{"formula": "WC/H-terminated diamond(100) metal-semiconductor junction", "xc": "ML-r²SCAN with HSE06 band edges", "remark": "this method failed a lab check", "Schottky barrier to the conduction band [eV]": 4.88}
{"formula": "ScAs/4H-SiC(000-1) metal-semiconductor junction", "xc": "ML-r²SCAN with HSE06 band edges", "remark": "this method failed a lab check", "Schottky barrier to the conduction band [eV]": 2.25}